Estimates, from a fitted model

For each compound: ML-estimated melting point [K]; ML-estimated Debye temperature [K]; ML-estimated highest phonon frequency [THz]; ML-estimated modulus of rigidity [GPa]; ML-estimated bulk modulus [GPa]
Pb0.77Cd0.23F2: 1033 228 11.0 24 63
YbTi3: 1451 282 7.48 35 77
NdPd3Cl9: 726 172 11.0 10 24.3
Na2ScHgCl7: 678 174 10.5 7.8 19.1
Mg3Bi1.99Pt0.01: 1032 172 7.03 14 38.8
AlGa2: 452 297 8.25 28 66
Y26Ru8Te9: 1562 221 6.00 30 66
Ge2Te3: 686 149 8.33 11 23.8
LiSc2: 1083 350 8.62 19 42.1
CePr3Si3: 1670 255 9.10 34 63
Rb2HfBr6: 1055 130 6.62 7.2 13.5
K2CdI4: 678 109 4.72 5.2 11.1
Mg(CdAs)2: 1190 231 6.74 25 56
NaSmCl4: 855 209 7.41 11 26.6
Bi2Ti3OSe: 1423 216 14.4 33 67
Rb2CdF4: 1074 254 11.3 17 39.4